Surrogate-model predictions

estimated r²SCAN+rVV10 run on CuZn (110)/WSi2 (110) (remark: this method has passed no lab check, and failed one on pairs that react) finished: interfacial cleavage energy = 2.93 J/m^2